{"formula": "CaSm2ZrTa2O11", "sg": "C2, no. 5", "xc": "ML-DFT-r2SCAN", "remark": "4f levels left out", "predicted direct band gap with SOC [eV]": 4.54}
{"formula": "Li3CaSi6SnSb2P9", "sg": "P1", "xc": "ML-r²SCAN+rVV10", "predicted direct band gap with SOC [eV]": 1.13}
{"formula": "Ba2PtSnS6", "sg": "R-3m", "xc": "ML-DFT-HSE06", "predicted direct band gap with SOC [eV]": 1.41}
{"formula": "pyrochlore gadolinium stannate", "xc": "ML-DFT-r2SCAN", "predicted direct band gap with SOC [eV]": 3.50}
{"formula": "ScAgMoC2O9", "sg": "P2/c", "xc": "ML-GW (G₀W₀@r²SCAN)", "predicted direct band gap with SOC [eV]": 4.39}
{"formula": "K4Hg6Sb5F25", "sg": "P-1, no. 2", "xc": "ML-DFT-HSE06", "predicted direct band gap with SOC [eV]": 1.86}
{"formula": "LiZn4P3", "sg": "R-3m, no. 166", "xc": "ML-DFT-r2SCAN", "predicted direct band gap with SOC [eV]": 1.15}
{"formula": "Sr3InGaSe6S4", "sg": "P2, no. 3", "xc": "ML-r²SCAN+rVV10", "predicted direct band gap with SOC [eV]": 1.76}
{"formula": "Ca3SbS5N7", "sg": "R3, no. 146", "xc": "ML-GW (G₀W₀@r²SCAN)", "predicted direct band gap with SOC [eV]": 3.72}
{"formula": "Fr2RbLaV2O8", "sg": "P21, no. 4", "xc": "ML-DFT-r2SCAN", "predicted direct band gap with SOC [eV]": 4.09}
{"formula": "CsKSeO3", "sg": "P-3m1", "xc": "ML-DFT-HSE06", "predicted direct band gap with SOC [eV]": 5.78}
{"formula": "Li2Sc2HfS6", "sg": "C2/m, no. 12", "xc": "ML-r²SCAN+rVV10", "predicted direct band gap with SOC [eV]": 2.17}
{"formula": "KInHgI5", "sg": "C2/c, no. 15", "xc": "ML-r²SCAN+rVV10", "predicted direct band gap with SOC [eV]": 1.30}
{"formula": "S10H8Cl2F2N2Pt", "sg": "C2/c", "xc": "ML-r²SCAN+rVV10", "predicted direct band gap with SOC [eV]": 2.15}
{"formula": "Cs2US4", "sg": "I4/mmm, no. 139", "xc": "ML-DFT-HSE06", "predicted direct band gap with SOC [eV]": 1.07}
{"formula": "AgInCl4", "sg": "I-4", "xc": "ML-r²SCAN+rVV10", "predicted direct band gap with SOC [eV]": 2.79}
{"formula": "K6CdI8", "sg": "Fm-3m, no. 225", "xc": "ML-r²SCAN+rVV10", "predicted direct band gap with SOC [eV]": 3.07}
{"formula": "Sc7AlO12", "sg": "Pbcn, no. 60", "xc": "ML-DFT-r2SCAN", "predicted direct band gap with SOC [eV]": 4.54}
{"formula": "Ba2B2O2Se3", "sg": "R3m, no. 160", "xc": "ML-r²SCAN+rVV10", "predicted direct band gap with SOC [eV]": 2.83}
{"formula": "Cd3PCl3", "sg": "Pm, no. 6", "xc": "ML-r²SCAN+rVV10", "predicted direct band gap with SOC [eV]": 1.85}
{"formula": "LiSn2ClBr4", "sg": "C2/m", "xc": "ML-r²SCAN+rVV10", "predicted direct band gap with SOC [eV]": 2.62}
{"formula": "C7H7ICl2O3", "sg": "P-1, no. 2", "xc": "ML-r²SCAN+rVV10", "predicted direct band gap with SOC [eV]": 3.25}
{"formula": "CsCu2Sc3Te6", "sg": "C2/m, no. 12", "xc": "ML-r²SCAN+rVV10", "predicted direct band gap with SOC [eV]": 0.34}
{"formula": "Sr12Mg2Te5P14", "sg": "Fdd2", "xc": "ML-r²SCAN+rVV10", "predicted direct band gap with SOC [eV]": 1.07}